| compound | space group | system | method | remark | result |
|---|---|---|---|---|---|
| Al$_{2}$RaSb$_{2}$O$_{7}$ | R32 | point defect N$_\text{O}$ | ML-DD-RSH-CAM | further charges may be stable | transition level above valence band (0/-1) 3.10 eV |
| melt-quenched amorphous gallium-niobium-germanium (42 at.% Ga, 33 at.% Nb and 25 at.% Ge) | - | - | ML-r2SCAN+rVV10 | a learned potential made the glass | density 7.27 g/cm³ |
| P6$_{3}$/mmc potassium arsenide (0001) on top of Fm$\bar{3}$m rubidium selenide (111) | - | - | ML-r2SCAN+rVV10 with HSE06 band edges | - | valence offset (film less substrate) 1.53 eV |
| AlAs$_{0.9375}$Sb$_{0.0625}$/Al$_{0.25}$Ga$_{0.75}$P$_{0.0625}$Sb$_{0.9375}$ heterojunction grown on In$_{0.15}$Ga$_{0.85}$As(001) | - | - | ML-HSE06 with spin–orbit coupling | this method failed a lab check | electron barrier from the first layer into the second 0.16 eV |